ML-r2SCAN+rVV10 with HSE06 band edges gives Hᵢ in CdCuAgGeSe₄ (space group I4̄, no. 82) (in the growth environment that most promotes this defect) (remark: further charges may be stable) a formation energy with Fermi level in mid gap of 1.39 eV.
ML-RPBE gives MoVCoO₇(111̄) surface (space group P1̄, no. 2) an adsorption energy of O by RPBE of 3.48 eV.
ML-r2SCAN+rVV10 predicts that R3̄m MgAl₂Se₄(0001) on F4̄3m AlP(110) (remark: this method failed a lab check) has a work of separation of 0.20 J/m².
ML-r2SCAN+rVV10 predicts that BeHg4Te5 (space group Immm) has a bulk modulus of 43.8 GPa.
ML-DFT-r2SCAN predicts that HgTa₄AsO₁₃ (space group C2, no. 5) (at T = 300 K) has an isotopically pure lattice thermal conductivity of 2.51 W/(m K).
ML-DFT-r2SCAN predicts that the Ge(111)/PdTe interface has an interface energy of 0.33 J/m².
ML-r2SCAN with HSE06 band edges gives the H-terminated diamond(001)/NbB interface (remark: this method failed a lab check) an electron barrier of 4.57 eV.
ML-DFT-HSE06 predicts that Va_{Cu} in CuAgSrSe₂ (space group C2/m, no. 12) (remark: further charges may be stable) has a transition level above valence band (0/-1) of 0.01 eV.
ML-HSE06 with spin–orbit coupling predicts that the In₀.₁₈₇₅Al₀.₁₈₇₅Ga₀.₆₂₅N/GaP interface, (0001) orientation, at the in-plane lattice constant of Al₀.₅Ga₀.₅N (remark: this method failed a lab check) has a hole barrier from the first layer into the second of -0.42 eV.
ML-r2SCAN+rVV10 with HSE06 band edges gives I41/amd ScPO4(110) on Amm2 SrNb6O16(010) a valence offset (film less substrate) of -1.04 eV.
ML-DFT-HSE06 gives FeSi16C15 (space group P3m1) a predicted band gap of 1.61 eV.
ML-r2SCAN+U and HSE06 predicts that CuAsF₅ (space group C2/c, no. 15) has an electronic permittivity of 2.43.
an ML model of a learned potential predicts that amorphous As80La13Al7 oxynitride with 29% N has a density of 4.42 g/cm³.
ML-DFT-PBEsol gives LaY₃AlSi₃Ni₁₂ (space group Cm, no. 8) a formation energy of -0.60 eV per atom.
ML-DFT-PBEsol gives Zr₂RbO₂N (space group P3̄m1, no. 164) a predicted band gap of 0.00 eV.
ML-DFT-r2SCAN gives MgTiSiOx glass (Mg:Ti:Si = 74:14:12) (remark: a learned potential made the glass) a formation energy of -2.92 eV/atom.
ML-DFT-r2SCAN predicts that amorphous Ga78Y22 oxynitride with 12% N (remark: a learned potential made the glass) has a formation energy of -2.34 eV/atom.
ML-DFT-r2SCAN gives the (0001) surface of ThCo (space group P63/mmc) a surface energy of 1.29 J/m².
ML-DFT-r2SCAN predicts that an isolated Al solute atom in fcc copper has a heat of solution from its element of -0.76 eV.
ML-DFT-r2SCAN predicts that ZnAu4 (space group Immm) has a predicted band gap of 0.00 eV.
ML-DFT-r2SCAN predicts that Al₈Mn₄Hf(022̄1) surface (space group P3₁21, no. 152) has an adsorption energy of Cl by r2SCAN of -1.96 eV.
ML-HSEsol predicts that InF₃ (indium(III) fluoride) (space group R3̄, no. 148) has a predicted band gap of 6.48 eV.
ML-DFT-HSE06 predicts that TaLaBa₂O₆(0001) surface (space group R3̄m, no. 166) (from the bulk band edges) has an ionization potential of 3.49 eV.
ML-DFT-r2SCAN gives Al₂BaC₂ (space group P3̄m1, no. 164) a mean electron effective mass of 0.35 electron masses.